Estimates, from a fitted model

ML-estimated refraction index
K2CuCl4(Rb2S)2, 1.68
CdCl, 2.01
CuMo0.2O4W0.8, 2.30
GeO7Ta2, 2.13
monoclinic SrCH2BrO3 (space group C2/m, No. 12), 1.69
SrHg2O3, 2.15
TbSeO4F, 1.64
Ag2HgO8Se2, 1.93
ClFe2KO8W, 1.92
O6Si2Sn, 1.68
HCr(SiO3)2, 1.76
GaInTe3, 3.31
LiCl0.7Br0.3, 1.71
KHCS3, 1.88
F8ITa, 1.51
Cl6FeO13Rb5V5, 1.85